Machine-learning estimates (not first-principles results).

With ML-r2SCAN, we obtain for RaBe₂MgSi₂O₈ (#164) a hole mass of 2.91 m_e.
Calculations on Li₂InCl₅ (lithium indium chloride) (#62) with ML-r2SCAN yield a hole mass of 4.2 m_e.
Calculations on BaCaSiO₄ (#156) with ML-r2SCAN yield a hole mass of 3.02 m_e.
With ML-r2SCAN+rVV10, we obtain for CsS₃Br₂ (#2) a hole mass of 2.32 m_e.
Calculations on CuSr(AsO₄)(OH) (#62) with ML-r2SCAN yield a hole mass of 6.2 m_e.
Calculations on Gd4Ag4Ge3Te12Pb (Immm) with ML-r2SCAN+rVV10 yield a hole mass of 0.35 m_e.
Calculations on TaV2Ga3O9 (C2/m) with ML-r2SCAN yield a hole mass of 10.3 m_e.
With ML-r2SCAN+U, we obtain for InSbF4 (C2/m) a hole mass of 1.64 m_e.
Calculations on SrSbO₂Br (#6) with ML-r2SCAN yield a hole mass of 2.14 m_e.
With ML-r2SCAN, we obtain for Sr10V6GaO24F5 (P63) a hole mass of 22.8 m_e.
With ML-r2SCAN+U, we obtain for VAsO4F (P2/c) a hole mass of 13.0 m_e.
Calculations on Hf₃Al₂Ga₁₄Se₄₆O₃ (#14) with an ML model of a calculation of effective masses (r2SCAN on HSE06's structure, without spin-orbit coupling) yield a mean hole mass of 2.62 mₑ.
With ML-r2SCAN, we obtain for AgGaSeS (#24) a hole mass of 0.88 m_e.
Calculations on CsCa4AlP2H4 (Cmcm) with ML-r2SCAN yield a hole mass of 1.23 m_e.
With ML-r2SCAN, we obtain for Sr₂HoSbO₆ (#9) a hole mass of 3.9 m_e.
Calculations on ordered Cs₀.₄Na₀.₆I (#12) with ML-r2SCAN+rVV10 yield a hole mass of 2.15 m_e.
Calculations on AgGd₃F₁₀ (silver gadolinium fluoride) (#186) with ML-r2SCAN yield a hole mass of 31.2 m_e.
With ML-r2SCAN, we obtain for ZnAlRhO4 (P4122) a hole mass of 3.9 m_e.
With ML-r2SCAN, we obtain for Mg₂PN₃ (#64) a hole mass of 1.10 m_e.
With ML-r2SCAN+rVV10, we obtain for Na₂UO₂S₂ (#12) a hole mass of 2.87 m_e.
Calculations on Li₂CeY₂Tl₂In₂S₈ (#2) with ML-r2SCAN yield a hole mass of 1.88 m_e.
Calculations on PbSO4 (P21/c) with ML-r2SCAN yield a hole mass of 2.72 m_e.
Calculations on Co₂TcO₄(OH)₃ (#47) with ML-r2SCAN+U+rVV10 yield a hole mass of 4.0 m_e.
With ML-r2SCAN+U, we obtain for C₄H₈CuN₂O₆ (#14) a hole mass of 16.5 m_e.
Calculations on YTa₂NbO₆ (yttrium tantalum niobium oxide) (#63) with ML-r2SCAN yield a hole mass of 0.76 m_e.
Calculations on FrNa₂Al₃As₄ (francium sodium aluminum arsenide) (#225) with ML-r2SCAN+rVV10 yield a hole mass of 0.69 m_e.
Calculations on Mn₄Si₃As₄Se₂₀ (#12) with ML-r2SCAN+rVV10 yield a hole mass of 1.86 m_e.
With ML-r2SCAN, we obtain for Nd₃Si₂O₈Cl (#62) a hole mass of 3.7 m_e.
Calculations on BeAl10Si7N20 (C2/c) (carriers: holes) with ML-HSE06 with spin-orbit coupling where it matters, averaged at 300 K, over all directions yield a mean hole mass in HSE06 of 2.03 mₑ.
Calculations on ZrOF₂ (#29) with ML-r2SCAN+rVV10 yield a hole mass of 3.17 m_e.
With ML-r2SCAN+rVV10, we obtain for Na2Sn2Te10PtPb6 (P-1) a hole mass of 0.40 m_e.
With ML-r2SCAN+rVV10, we obtain for Cs2H20C17S5O5 (F-43m) a hole mass of 17.9 m_e.